antifluorite K₂Te, bromine substitutional on tellurium / ML-r2SCAN+rVV10 with HSE06 band edges (remark: further charges may be stable) / charge-state transition level (+/0) referenced to the VBM 2.79 eV
AlGaP (37.5% Al)/AlGaP (62.5% Al) heterostructure on a (001) ZnS₀.₈₇₅Se₀.₁₂₅ substrate / ML-HSE06 with spin–orbit coupling (remark: this method failed a lab check) / ΔEc (Al₀.₆₂₅Ga₀.₃₇₅P relative to Al₀.₃₇₅Ga₀.₆₂₅P) -0.15 eV
triclinic AgMg₂S₄Tl (space group P1̄, triclinic) / ML-rev-vdW-DF2 / predicted electronic band gap 0.56 eV
Ba3In2GeO8 (space group P-1), (1-11) surface / an ML model of the study of adsorption in HSE06+D4 (starting from r2SCAN's structures) / ΔE_H* (HSE06+D4) -0.69 eV